ML-r²SCAN+rVV10 gives CaSrRb2Br6 (No. 156) (at 300 K) a phonon frequency below which 50% of the heat is carried of 30.8 1/cm.